Rough figures, taken from calculations and perturbed at random

approximate HSE06 run on polar orthorhombic HfO2, Ti replacing a Hf atom beside a Sc atom occupying a Hf site finished: location of ε(-1/-2) above the valence band edge = 3.98 eV